melt-quenched amorphous Ti/Y-doped SiO$_{2}$ (5 cation % Ti and 5 cation % Y) by an ML model of a learned potential => mass density ρ$_{m}$ 2.3 g/cm^3